| crystal | space group | theory | remark | result |
|---|---|---|---|---|
| tetragonal SnMnZn4O8 | P4/mmm | ML-hybrid DFT (HSE06) | - | estimated band gap 2.44 eV |
| orthorhombic TiY3O6 | Cmmm | ML-r²SCAN+U | - | estimated band gap 1.54 eV |
| amorphous Sr73B17P10 oxide | - | ML-r²SCAN+rVV10 | a learned potential made the glass | Young's modulus 53 GPa |
| two-layer CuC3SeH4Br | - | ML-r²SCAN+rVV10 | this method failed a lab check | work of separation 0.233 J/m² |